Estimated by a model fitted to DFT

Within ML-predicted HSE06, Mg on B's site next to interstitial Cu in cubic BN is found to have a neutral complex dissociation energy of 5.73 eV.
A single Sc atom replacing Zr and an interstitial Fe atom on neighbouring sites in monoclinic ZrO2 [P21/c] was studied in surrogate HSE06, where its binding energy (positive if they attract) (Sc_Zr(-1) + Fe_i(+3) → Sc_Zr–Fe_i(+2)) equals 1.02 eV.
S on the N sublattice in the first coordination shell of the F_i defect in α-GaN was studied in ML-predicted HSE06, where its binding energy of the complex formed via S_N(+1) + F_i(-1) → S_N–F_i(0) equals 0.67 eV.
Ag on Si's site next to Te on Si's site in c-Si was studied in surrogate HSE06, where its binding energy (Fermi level at the valence band's top) equals 0.82 eV.
Within surrogate HSE06, the Si-on-Hf substitution directly beside P occupying one O site in polar orthorhombic HfO2 [Pca21] is found to have a binding energy (positive if they attract) (P_O(-1) + Si_Hf(0) → P_O–Si_Hf(-1)) of 1.53 eV.
Within surrogate HSE06, Sn occupying one Ga site paired with F occupying one As site at nearest-neighbour distance in zinc-blende GaAs [F-43m] is found to have a binding energy (positive if they attract) (F_As(+2) + Sn_Ga(+1) → F_As–Sn_Ga(+3)) of -0.6 eV.
Within surrogate HSE06, the first-neighbour pair formed by In substituting for Be and an extra H atom between lattice sites in wurtzite BeO [P63mc] is found to have a fixed-charge binding energy for In_Be(+1) + H_i(+1) → In_Be–H_i(+2) of -0.73 eV.
An extra Cu atom between lattice sites as a nearest neighbour of the Sn-on-Al substitution in α-Al2O3 was studied in surrogate HSE06, where its pair binding energy (Sn_Al(-1) + Cu_i(+1) → Sn_Al–Cu_i(0)) equals 1.14 eV.
O on N's site next to interstitial Mn in β-Si3N4 was studied in ML-HSE06, where its binding energy for O_N(-1) + Mn_i(-1) → O_N–Mn_i(-2) equals 1.64 eV.
A complex of Sn at a Ge site and Te at a Ge site in diamond-cubic Ge [Fd-3m] was studied in ML-HSE06, where its binding energy in the neutral charge state equals 0.06 eV.
A nearest-neighbor pair of an extra, interstitial nitrogen atom and boron in place of one silicon atom in 4H-SiC was studied in ML-predicted HSE06, where its energy lowering upon pairing, B_Si(0) + N_i(+2) → B_Si–N_i(+2) equals 2.97 eV.
Within ML-HSE06, a nearest-neighbor pair of fluorine at a sulfur site and a silver atom occupying a zinc site in zinc-blende ZnS [F-43m] is found to have a binding energy (positive if they attract) (between neutral defects) of 3.43 eV.
Within estimated HSE06, Fe on In's site next to P on O's site in bixbyite In2O3 is found to have a binding energy (positive if they attract) (between neutral defects) of 1.1 eV.
N on O's site next to interstitial Cu in monoclinic Ga2O3 was studied in surrogate HSE06, where its binding energy (positive if they attract) (between neutral defects) equals 2.63 eV.
Within ML-HSE06, substitutional Al on the C sublattice next to an extra, interstitial Li atom in cubic diamond (C) is found to have an equilibrium binding energy at mid-gap of 1.92 eV.
Within estimated HSE06, a complex of one Be atom in an interstitial position and B substituting for Si at nearest-neighbour separation in zinc-blende SiGe [F-43m] (an ordered alloy) is found to have a binding energy in the neutral charge state of 0.91 eV.
Within surrogate HSE06, a complex of the Mn_In substitutional defect and a single O vacancy at nearest-neighbour separation in InGaZnO4 [P2/m] (an ordered alloy) is found to have a stabilization energy of the pair in Mn_In(0) + v_O(0) → Mn_In–v_O(0) of -0.01 eV.
Within estimated HSE06 hybrid DFT, the complex formed by a Be substitutional on In and a vanadium interstitial in zinc-blende InP is found to have an E_b ((Be_In-vanadium_i)^{0} formed from Be_In^{-} + vanadium_i^{+}, energy cost of separating the pair) of 0.76 eV.
Within ML-HSE06, a nearest-neighbor pair of substitutional carbon on the oxygen sublattice and aluminum at a tin site in litharge-type SnO is found to have a Fermi-level-dependent binding energy at the conduction band's bottom of 0.25 eV.
Interstitial F adjacent to Y at a site normally held by La in hexagonal La2O3 was studied in ML-HSE06, where its Fermi-level-dependent binding energy at mid-gap equals 0.23 eV.
A Li_i interstitial next to an extra, interstitial zinc atom in wurtzite ZnO [P63mc] was studied in ML-estimated HSE06, where its equilibrium binding energy at the conduction band's bottom equals -0.32 eV.
The V_Al-Na_i pair in wurtzite AlN was studied in estimated HSE06, where its binding energy (positive if they attract) (v_Al(0) + Na_i(+1) → v_Al–Na_i(+1)) equals 1.36 eV.
A nearest-neighbor pair of a Sn atom occupying a Si site and substitutional Al on the Si sublattice in sinoite (Si2N2O) was studied in ML-estimated HSE06, where its defect-pair binding energy for Al_Si(-1) + Sn_Si(-2) → Al_Si–Sn_Si(-3) equals -1.04 eV.
Within estimated HSE06, the Ca-on-Ge substitution next to N occupying one O site in rutile GeO2 is found to have a fixed-charge binding energy (q = -2) of -0.18 eV.